Surrogate-model predictions

| Formula | Symmetry | System | Functional | Remark | Result |
|---|---|---|---|---|---|
| HfO2 | Pca21 | Fe on Hf's site next to In on Hf's site | ML-predicted HSE06 | - | charge-conserving binding energy for Fe_Hf(0) + In_Hf(-1) → Fe_Hf–In_Hf(-1) 0.13 eV |
| alpha-Al2O3 | - | first-neighbour pair formed by one Cd atom in place of a host Al atom and a single La atom replacing Al | ML-HSE06 | - | binding energy of the -1 complex 0.09 eV |
| 4H-SiC | - | Zn substituting for Si paired with a N atom at an interstitial site | ML-predicted HSE06 | - | binding energy with pair and constituents neutral 2.58 eV |
| wurtzite GaN | P63mc | vacant Ga site and substitutional I on the N site on neighbouring sites | ML-HSE06 | - | binding energy (positive if they attract) (I_N(+2) + v_Ga(0) → I_N–v_Ga(+2)) 3.5 eV |
| wurtzite AlN | - | nearest-neighbour pair of a single Al vacancy and N at an interstitial site | estimated HSE06 | shallow levels aren't counted | transition level above valence band (0/-1) 2.89 eV |